Estimated by a model fitted to DFT

At the surrogate r2SCAN+rVV10 level, Ir2Si(001) deposited on Au2O3(010) (remark: this method failed a lab check: work of separation) shows an ideal work of separation of 3.17 J/m^2.
At the surrogate r2SCAN+rVV10 level, Pt3Te4(0001) deposited on TeO2(110) (remark: this method failed a lab check: work of separation) shows an ideal work of separation of 0.22 J/m^2.
At the surrogate r2SCAN+rVV10 level, YbIn(110) deposited on Ta6S(10-1) shows an ideal work of separation of 2.48 J/m^2.
According to surrogate r2SCAN+rVV10, TmIn3(111) deposited on AlN(0001)B (remark: this method failed a lab check: work of separation) has an ideal work of separation of 2.79 J/m^2.
According to surrogate r2SCAN+rVV10, Cu2ZnSnS4(100) deposited on Ar(110) has an ideal work of separation of 0.16 J/m^2.
At the surrogate r2SCAN+rVV10 level, YPd3(111) deposited on SrPd2(111) shows an ideal work of separation of 2.68 J/m^2.
According to surrogate r2SCAN+rVV10, Ru(10-11) deposited on Ir(100) has an ideal work of separation of 5.93 J/m^2.
According to surrogate r2SCAN+rVV10, Nb2Se(001) deposited on TiC(100) has an ideal work of separation of 1.35 J/m^2.
According to surrogate r2SCAN+rVV10, TmMg(100) deposited on SrCN2(11-20) (remark: this method failed a lab check: work of separation) has an ideal work of separation of 1.18 J/m^2.
According to surrogate r2SCAN+rVV10, Cmcm Pd3S(001) on P21/m HfSe3(001) (remark: this method failed a lab check: work of separation) has an ideal work of separation of 1.37 J/m^2.
At the surrogate r2SCAN+rVV10 level, Ti5Si3(0001) deposited on Pt2Ge(10-10) shows an ideal work of separation of 4.43 J/m^2.
At the surrogate r2SCAN+rVV10 level, Y2BiO2(103) deposited on LaAsTe(001) (remark: this method failed a lab check: work of separation) shows an ideal work of separation of 0.93 J/m^2.